These calculated values have been blurred a little, so none is exact.

With the approximate HSE06 functional, the metastable (−4/−3) CTL below the CBM for interstitial O next to interstitial O in monoclinic ZrO2 (P21/c) works out to about 3.11 eV.
For reference, the approximate HSE06 metastable (+1/+2) CTL below the CBM for a Ta–N defect pair (Ta$_{\mathrm{Hf}}$–N$_{\mathrm{O}}$) in HfZrO$_{4}$ (Pc, #7, an ordered alloy) is about 3.60 eV.
With approximate HSE06, the metastable (+1/+2) CTL below the CBM for a H–vacancy defect pair (H$_{\mathrm{i}}$–V$_{\mathrm{O}}$) in bixbyite In$_{2}$O$_{3}$ (remark: the atom fills the vacancy) is 1.19 eV.
With the approximate HSE06 functional, the metastable (−1/0) CTL below the CBM for a vacancy–Na defect pair (V$_{\mathrm{Sr}}$–Na$_{\mathrm{Sr}}$) in antiferrodistortive SrTiO$_{3}$ (remark: sensitive to the host's soft mode; the perfect host can distort, which the reference lacks; the host may rearrange around Na_Sr–v_Sr(0)) works out to 3.0 eV.
With the approximate HSE06 functional, the metastable (+1/+2) CTL below the CBM for a Sr–C defect pair (Sr$_{\mathrm{Zr}}$–C$_{\mathrm{O}}$) in baddeleyite (ZrO$_{2}$) works out to about 2.00 eV.
The approximate HSE06 data give the metastable (+1/+2) CTL below the CBM for a N–In defect pair (N$_{\mathrm{O}}$–In$_{\mathrm{Sn}}$) in rutile SnO$_{2}$ as about 1.54 eV.
In this work, the metastable (−2/−1) CTL below the CBM for a Si–Si defect pair (Si$_{\mathrm{Al}}$–Si$_{\mathrm{Al}}$) in θ-Al$_{2}$O$_{3}$ (C2/m, #12) at the approximate HSE06 level is 0.33 eV.
Result for a Ge–C defect pair (Ge$_{\mathrm{In}}$–C$_{\mathrm{O}}$) in bixbyite In$_{2}$O$_{3}$, approximate HSE06 level, metastable (+3/+4) CTL below the CBM: 1.33 eV.
Q: What is the approximate HSE06 metastable (−2/−1) CTL below the CBM for a Sr–Si defect pair (Sr$_{\mathrm{La}}$–Si$_{\mathrm{La}}$) in hexagonal La$_{2}$O$_{3}$? A: about 2.39 eV.
